Estimates, from a fitted model

Columns: ML-estimated fundamental gap [electron volts]; ML-estimated bulk modulus B [gigapascals]
Li1 O14 P1 Te4 is 3.76, 54
Al0.64In0.13Ga0.2208Co0.0092N is 3.83, 188
Ni3V1.2P0.8O8 is 2.51, 129
Ag9 As3 Cu1 O12 Sr2 is 2.25, 64
Pb0.93Na0.07Se is 0.35, 51
Cs2SnI4.9Br1.1 is 1.41, 10.5
Im-3 BiCu2.72Mn4.28O12 is 0.62, 195
Li2.97TaCs0.03O4 is 4.81, 94
Se3FeN2Br4 is 2.06, 12.3
SrCdGeSe4 is 2.45, 35.2
PrLiGeO4 is 5.37, 116
Al0.2Au1.8O3 is 1.76, 127
Na3P10.34O0.66 is 1.79, 23.6
Ba1 F1 Mg1 O4 P1 is 7.44, 79
Ag1 Ga1 Hg2 Te4 (I-42m) is 0.30, 40.3
P41212 SiS0.7O1.3 is 6.19, 21.7
In0.4PdAs0.6S is 0.98, 91
Ga2Se1.38Te1.62 is 1.55, 34.8
As1 Pb1 S3 is 1.86, 30.7
Ca2 Cs1 Nb3 Sb10 is 0.39, 47.6
Br3 O4 P1 Zn3 is 5.31, 36.0
Cu2Sn0.46Si0.54S3 is 1.56, 78
Sb1.59As1.41S2 is 1.16, 35.0
H12 O24 Si6 Zn6 is 6.08, 60